Estimates for ideal, clean interfaces

[ML-estimated r2SCAN+rVV10] Pm-3n V3Sb(110) on P-3m1 SiTe2(10-10): work of separation = 3.94 J/m²